Surrogate-model predictions

Q: What does ML-predicted HSE06 give for a nearest-neighbor pair of an extra, interstitial gallium atom and a Hf_Ga substitution in wurtzite GaN (remark: shallow levels aren't counted)?
A: The thermodynamic +2/0 level above the valence band is 2.83 eV.

Task: estimate the ML-HSE06 result for As on Ge's site next to Zn on Ge's site in rutile GeO2 (space group P42/mnm) (remark: shallow levels aren't counted).
Answer: energy of the +1/0 transition above the valence band top 0.45 eV

Q: What does surrogate HSE06 give for a complex of P on the Zn site and a V_O vacancy in InGaZnO4 (space group P2/m) (an ordered alloy) (remark: shallow levels aren't counted)?
A: The energy of the +3/+1 transition above the valence band top is 2.5 eV.

Task: estimate the estimated HSE06 result for one H atom in an interstitial position as a nearest neighbour of P on the Zn sublattice in wurtzite ZnO.
Answer: neutral-state association energy 0.23 eV

Task: estimate the estimated HSE06 result for Sc on Ga's site next to Ti on Ga's site in β-Ga2O3 (space group C2/m).
Answer: charge-neutral pair binding energy 0.05 eV

Q: What does ML-predicted HSE06 give for the nearest-neighbour configuration of one Be atom in an interstitial position and Na occupying one B site in cubic BAs (space group F-43m)?
A: The energy gain upon Na_B(-1) + Be_i(0) → Na_B–Be_i(-1) is 0.56 eV.

Task: estimate the surrogate HSE06 result for the W_B substitutional defect in the first coordination shell of a vacancy left by a missing B atom in cubic BN.
Answer: binding energy when E_F lies at the valence band's top 1.04 eV

Q: What does ML-estimated HSE06 give for Mo on Zn's site next to interstitial O in zinc-blende ZnSe (space group F-43m) (remark: shallow levels aren't counted)?
A: The ε(+1/0) referenced to the valence band edge is 1.29 eV.

Q: What does estimated HSE06 give for oxygen replacing an antimony atom next to an extra, interstitial antimony atom in zinc-blende GaSb?
A: The complex binding energy with E_F at the conduction band's bottom is 1.2 eV.

Task: estimate the ML-predicted HSE06 result for the 1NN complex of substitutional P on the Te site with Sb at a site normally held by Zn in ZnTe (space group F-43m) (remark: shallow levels aren't counted).
Answer: -1/-2 charge-state transition energy above the VBM 1.79 eV

Task: estimate the ML-HSE06 result for Cu replacing a La atom paired with a H atom at an interstitial site in hexagonal La2O3.
Answer: binding energy (positive if they attract) (Cu_La(-2) + H_i(+1) → Cu_La–H_i(-1)) 1.1 eV

Task: estimate the ML-r2SCAN result for O on the Nb site paired with a Nb vacancy in bcc Nb.
Answer: migration enthalpy 1.02 eV

Task: estimate the surrogate HSE06 result for lanthanum in place of one titanium atom next to the titanium vacancy in anatase TiO2 (space group I41/amd) (remark: shallow levels aren't counted).
Answer: energy of the -1/-5 transition above the valence band top 2.01 eV

Task: estimate the surrogate HSE06 result for Ge replacing a Si atom paired with O replacing a Si atom in low quartz (SiO2).
Answer: binding energy, neutral complex from neutral partners 0.31 eV

Q: What does ML-estimated r2SCAN give for In atom at an interstitial site in the +1 charge state in BeO (wurtzite)?
A: The migration energy is 1.09 eV.

Q: What does ML-estimated HSE06 give for a single Mn interstitial with B occupying one Ge site as its nearest neighbour in zinc-blende SiGe (space group F-43m) (an ordered alloy)?
A: The binding energy for B_Ge(-1) + Mn_i(+1) → B_Ge–Mn_i(0) is 0.56 eV.